Properties predicted by machine learning for materials that may not exist (not simulated directly)

## amorphous Pb29Te50Se21
ML-r²SCAN with HSE06's shift results
remark: a learned potential made the glass; this method failed a lab check
predicted E<sub>g</sub> (Tauc): 0.77 eV

## orthorhombic Cs<sub>2</sub>Al(SO<sub>4</sub>)F<sub>3</sub> (Pbcn, #60)
ML-HSE results
predicted band gap: 7.62 eV

## tetragonal Zn<sub>3</sub>Mn<sub>9</sub>O<sub>16</sub> (P-4m2, #115)
ML-r²SCAN+U results
remark: without LO-TO splitting
highest optical phonon frequency at Γ: 657 cm-1

## orthorhombic K<sub>2</sub>Y<sub>12</sub>Hf<sub>3</sub>Ir<sub>3</sub>Se<sub>15</sub> (Cmmm, #65), (131)-oriented surface
ML-r²SCAN results
work function: 3.14 eV

## orthorhombic CaSO<sub>4</sub>(100)/tetragonal SnO<sub>2</sub>(110) stack
ML-r²SCAN+rVV10 results
remark: this method failed a lab check
work of separation W<sub>sep</sub>: 0.84 J m-2

## monoclinic Sr<sub>2</sub>Cu<sub>3</sub>Re<sub>2</sub>Sn<sub>6</sub>O<sub>21</sub> (C2, #5)
ML-r²SCAN results
isotopically pure average lattice thermal conductivity at 300 K (r2SCAN, BTE): 2.76 W/(m·K)

## orthorhombic MgHgBi<sub>2</sub>Sb<sub>2</sub> (Cmm2, #35)
ML-r²SCAN results
remark: without LO-TO splitting
highest optical phonon frequency at Γ: 214 cm-1

## La2Au3PdGe4 (P-4m2)
ML-r²SCAN results
predicted band gap: 0.00 eV